Surrogate-model predictions for possibly hypothetical materials (not calculations):

[ML-r²SCAN] Sr6RuI10 (P-1, no. 2): Eg (r2SCAN, no SOC) = 0.98 eV
[ML-r²SCAN] Zn2WN3 (P-1, no. 2): Eg (r2SCAN, no SOC) = 0.57 eV
[ML-r²SCAN] C6H6N6O3 (P21/m, no. 11): Eg (r2SCAN, no SOC) = 2.24 eV
[ML-r²SCAN] YInS3 (Ama2): Eg (r2SCAN, no SOC) = 2.37 eV
[ML-r²SCAN] C14H12P8SeCo (P2/c, no. 13): Eg (r2SCAN, no SOC) = 0.94 eV
[ML-r²SCAN] CdPdF6 (R-3): Eg (r2SCAN, no SOC) = 2.33 eV
[ML-r²SCAN] PbGeAt4 (P2/m, no. 10): Eg (r2SCAN, no SOC) = 1.68 eV
[ML-r²SCAN] Cs2GeO2 (P-3, no. 147): Eg (r2SCAN, no SOC) = 2.26 eV